Estimated by a model fitted to DFT

formula  functional  remark  interfacial work of separation [J/m^2]
Pa(101)/PbSe(100) interface  estimated r2SCAN+rVV10  this method failed a lab check: work of separation  2.3